# Values estimated by a neural network for known or invented materials

With ML-r2SCAN+rVV10, we obtain for Cmc21 Si2N2O(100) on Pmna PdP2O6(010) (remark: this method failed a lab check) an ideal work of separation of 2.01 J/m². With ML-r2SCAN+rVV10, we obtain for a film of anti-ThCr2Si2-type Gd2BiO2(001) on fcc Cu(111), lattice match 3 (remark: this method failed a lab check) an ideal work of separation of 2.72 J/m². Calculations on a film of hexagonal NbAu2(11-20) on hexagonal WS2(0001) with ML-r2SCAN+rVV10 (remark: this method failed a lab check) yield an ideal work of separation of 0.89 J/m². Calculations on a film of MAX-phase Zr2InN(0001) on hexagonal CdSe(10-10) with ML-r2SCAN+rVV10 (remark: this method failed a lab check) yield an ideal work of separation of 2.37 J/m². With ML-r2SCAN+rVV10, we obtain for a film of tetragonal BiOF(001) on cubic ZnSe(110) (remark: this method failed a lab check) an ideal work of separation of 0.42 J/m². With ML-r2SCAN+rVV10, we obtain for a film of hexagonal WS2(0001) on tetragonal TiAl(110), lattice match 3 (remark: this method failed a lab check) an ideal work of separation of 0.95 J/m². With ML-r2SCAN+rVV10, we obtain for Fm-3m Cs2TeBr6(100) on P63mc CdS(10-10) (remark: this method failed a lab check) an ideal work of separation of 0.26 J/m². Calculations on Fm-3m Pd(110) on Pbcm TlF(001) with ML-r2SCAN+rVV10 (remark: this method failed a lab check) yield an ideal work of separation of 1.30 J/m². Calculations on a film of cubic RbI(100) on cubic InP(100) with ML-r2SCAN+rVV10 (remark: this method failed a lab check) yield an ideal work of separation of 0.39 J/m². With ML-r2SCAN+rVV10, we obtain for P4/mbm Mo3B2(110) on P63mc ZnO(11-20) (remark: this method failed a lab check) an ideal work of separation of 2.49 J/m². Calculations on R-3m Y2C(0001) on P-3m1 BaMg2Bi2(0001) with ML-r2SCAN+rVV10 (remark: this method failed a lab check) yield an ideal work of separation of 1.36 J/m². Calculations on a film of C15 ScNi2(111) on trigonal CaCd2Sb2(0001) with ML-r2SCAN+rVV10 (remark: this method failed a lab check) yield an ideal work of separation of 2.15 J/m².